crystal	theory	remark	total dielectric constant (electronic + ionic)
glassy Si₆₁Co₁₇N₁₆B₆ (density 2.613 g/cm³)	ML-DFT (r2SCAN)	a learned potential made the glass	17.8
amorphous Zn67Ga23Sn10 oxide	ML-DFT (r2SCAN)	a learned potential made the glass	12.9
amorphous Cu50P35K15 oxide	ML-DFT (r2SCAN)	a learned potential made the glass	8.2
amorphous Si39Al29B20Ti12 oxide	ML-DFT (r2SCAN)	a learned potential made the glass	5.64
amorphous Y69Sn18Ti13	ML-DFT (r2SCAN)	a learned potential made the glass	17.4
glassy TiO₂-Al₂O₃-HfO₂ (molar ratio 80.4:8.7:10.9)	ML-DFT (r2SCAN)	a learned potential made the glass	25.1
glassy SiO₂-P₂O₅-Al₂O₃ (molar ratio 87.6:11.2:1.1)	ML-DFT (r2SCAN)	a learned potential made the glass	4.01
glassy MgO-HfO₂ (molar ratio 62:38)	ML-DFT (r2SCAN)	a learned potential made the glass	14.5
glassy Ba₀.₄₄Mg₀.₃₁Si₀.₂₅O₀.₅₅N₀.₄₇	ML-DFT (r2SCAN)	a learned potential made the glass	15.0
glassy Mg₀.₅₈Al₀.₄₂O₀.₄₄N₀.₅₁	ML-DFT (r2SCAN)	a learned potential made the glass	10.6
glassy WO₃-TiO₂ (molar ratio 82:18)	ML-DFT (r2SCAN)	a learned potential made the glass	13.1
glassy SiO₂-TiO₂-SnO₂ (molar ratio 74:19:7)	ML-DFT (r2SCAN)	a learned potential made the glass	5.47
glassy Si₀.₉₅Zr₀.₀₅O₀.₃N₁.₁₃	ML-DFT (r2SCAN)	a learned potential made the glass	8.4
amorphous Y40Al33Hf27 oxynitride with 44% N	ML-DFT (r2SCAN)	a learned potential made the glass	17.9
glassy In₂O₃-Ga₂O₃-ZnO-ZrO₂ (molar ratio 61.1:15.9:15.9:7.1)	ML-DFT (r2SCAN)	a learned potential made the glass	15.6
glassy SiO₂-Al₂O₃-P₂O₅ (molar ratio 67.5:30.5:2)	ML-DFT (r2SCAN)	a learned potential made the glass	5.33
glassy B₆₉C₁₂H₁₃N₆ (density 2.025 g/cm³)	ML-DFT (r2SCAN)	a learned potential made the glass	11.6
amorphous Al80Ni20 oxide	ML-DFT (r2SCAN)	a learned potential made the glass	9.2
amorphous Si47Co42La11 oxide	ML-DFT (r2SCAN)	a learned potential made the glass	9.1
amorphous Sn82Ta18 oxide	ML-DFT (r2SCAN)	a learned potential made the glass	15.4
amorphous Al52Zr19Mg19Si10 oxide	ML-DFT (r2SCAN)	a learned potential made the glass	10.8
glassy Al₂O₃-In₂O₃-WO₃ (molar ratio 35.8:30.8:33.3)	ML-DFT (r2SCAN)	a learned potential made the glass	12.2
glassy Se₅₂As₃₈Ge₁₀	ML-DFT (r2SCAN)	a learned potential made the glass	10.6
amorphous Hf96Al4 oxide	ML-DFT (r2SCAN)	a learned potential made the glass	18.9